# Surrogate-model predictions

formula	space group	theory	result
cubic V₃Sn(110)/orthorhombic CrB(111) junction	-	ML-r2SCAN+rVV10	ΔΦ (V₃Sn relative to CrB) -1.2 eV
LaSi3	P-3m1	ML-DFT (r2SCAN)	cohesive energy of the solid 4.9 eV per atom